Surrogate-model predictions for possibly hypothetical materials (not simulated directly).

We ran ML-r2SCAN+rVV10 on Ba1 Sb2 Sr2 (P-3m1) and found that its energy of zero-point lattice vibrations is 16.9 meV atom⁻¹.
We ran ML-r2SCAN+rVV10 on Li2V2SeS3 (Pmc21) and found that its ρ is 3.76 g/cm³.